## HfZr3N (Pm-3m), (100) surface
ML-r2SCAN results
work function Φ: 3.4 eV

## LaBi16Sc15O48 (R3)
ML-r2SCAN results
hole mass: 6 m0